calcium titanium tantalum nitride Ca3Ti2TaN6 (P2/m, #10) by ML-r2SCAN meta-GGA => A_U 0.053
Sc6Zn9Co3Pd2Au (Pm, #6) by ML-r2SCAN meta-GGA => A_U 0.89